| crystal | symmetry | functional | hole effective mass [m_e] |
|---|---|---|---|
| Bi2SnS4 | R-3m | ML-r2SCAN+rVV10 | 0.60 |
| BaIn2Se4 | Fddd | ML-r2SCAN+rVV10 | 1.11 |
| NaBa3RuS6 | R-3c, No. 167 | ML-DFT-r2SCAN | 2.72 |
| C12H8Cl2Br2O5 | P-1, No. 2 | ML-r2SCAN+rVV10 | 7.1 |